# Surrogate-model predictions for real and hypothetical materials

monoclinic Al4 As2 Gd5 Y5 in P2/m | ML-DFT (r2SCAN) | ω_p,min: 1.25 eV
monoclinic Au3 Hg4 Ir7 La4 Pd1 in C2/m | ML-DFT (r2SCAN) | ω_p,min: 1.91 eV